Machine-learning estimates, not calculations

Formula  Symmetry  Case  Functional  Result
silicon  -  interstitial Li next to interstitial Mn  ML-predicted HSE06  energy released by the reaction Li_i(+1) + Mn_i(0) → Li_i–Mn_i(+1) 0.3 eV
rutile SnO2  -  nearest-neighbor pair of a K atom occupying a Sn site and a Be_Sn substitution  surrogate HSE06  binding energy of the complex formed via Be_Sn(0) + K_Sn(+1) → Be_Sn–K_Sn(+1) 2.69 eV
bixbyite In2O3  Ia-3  Zr_In-Na_i complex  estimated HSE06  binding energy (positive if they attract) (between neutral defects) -0.33 eV
3C-SiC  F-43m  Bi on C's site next to Pd on C's site  surrogate HSE06  energy released by the reaction Bi_C(+1) + Pd_C(-1) → Bi_C–Pd_C(0) 0.67 eV